The numbers that follow are not calculations or measurements: all are machine-learned estimates of what the specified method would give. Some random noise has been added.

The ML-predicted HSE06 value of the attachment energy (one extra neutral interstitial joining a neutral cluster, positive if bound) for the tungsten interstitial attached to a dopant-vacancy complex of composition Ge3V in Si-I is 3.0 eV.
For an added scandium atom on top of the layer next to an extra boron atom on the monolayer in single-layer MoS2, the pair binding energy (energy of the isolated neutral defects minus that of the neutral pair) at the ML-predicted HSE06 level of theory is 3.61 eV.
The ML-predicted r2SCAN value of the relaxed work of separation (cost per unit area of detaching the film, with the impurity on the more favourable face) for an overlayer of Nb (110) on Ti-terminated Ti5Si3 (0001) with 2.8 sulfur atoms per square nanometre at the buried interface (remark: not checked against measurements) is 2.4 J m⁻².
Within the ML-predicted HSE06 approximation, the pair binding energy (positive = bound) for neutral pair from neutral constituents for Sb on O's site next to vanadium on Ti's site in rutile TiO2 (P42/mnm) takes the value 1.5 eV.
In this work, the segregation energy (best interface site versus semiconductor bulk, negative values favour pile-up) for an interface between Sc3Si5 and SiGe (110) containing an interstitial iron atom (remark: an idealized interface) at the ML-predicted r2SCAN level is -3.25 eV.
ML-predicted HSE06 E_bind (neutral defects, positive means attraction) for substitutional Br on the F site complexed with substitutional vanadium on the Ca site in cubic calcium fluoride: about 0.92 eV.
